Predictions of a model fitted to DFT for real and hypothetical materials:

With ML-DFT-r2SCAN, we obtain for Ac$_3$Ga$_3$Co$_2$Rh [Pnma] a cohesive energy per atom of 4.23 eV atom⁻¹. With ML-DFT-r2SCAN, we obtain for MoAlB$_4$ [Immm] a reflectance at 450 nm of 40.1 %. With ML-r2SCAN+U, we obtain for Lu$_2$Mn$_2$O$_7$ [Fd$\bar{3}$m] (T = 300 K) a C$_V$ of 2.87 MJ/(m³ K). Calculations on Sr$_3$NbIn$_6$Ag$_3$Ge$_9$ [Pmn2$_1$] with ML-DFT-r2SCAN yield a reflectance at 633 nm of 57.1 %.